Estimates, from a fitted model

Columns: ML-estimated bulk modulus [GPa]; ML-estimated volume per atom V₀ [Å³]
S$_{0.97}$Se$_{0.03}$, 10 26
CePd3Tl, 100 19.0
BaLu$_{2}$In$_{4}$O$_{10}$, 150 13.5
Ca3Ge2O7, 80 13.9
Cs$_{2}$SeI$_{6}$, 12 43
BaZn$_{0.75}$Mg$_{0.25}$F$_{4}$, 60 14.4
CdClF, 49 18.0
Ag$_{3}$NaSe$_{2}$, 43 22
Zr$_{2}$MgC, 100 18.3
cesium trifluorozincate, 43 17.1
Sc3H8, 90 7.9
TeSb, 38 32
YbCa$_{2}$Sb$_{2}$, 43 31
Ce$_{9}$Te$_{5}$O$_{5}$, 69 25
Ta0.0476Nb0.9044B2, 300 9.0
Mg$_{3}$Ga$_{2}$Si$_{3}$O$_{12}$, 160 9.7
HfRh2, 220 15.8
Mo$_{0.9}$W$_{0.1}$, 270 15.5
PdIn$_{4}$, 62 23
Mg15Pt4, 62 19.8
Y$_{4}$Br$_{7}$, 22 31
Mo$_{2}$Y$_{2}$N, 140 18.1
Ba4Sr3H6I8, 24 30
Pr$_{3}$Ga$_{20}$Ni$_{3}$, 80 18.0